Surrogate-model predictions

At the ML-HSE06 level, the Si_O-V_O complex in HfO2 (space group Pca21) (remark: shallow levels aren't counted) shows a transition level for -1/-2 relative to the VBM of 4.69 eV.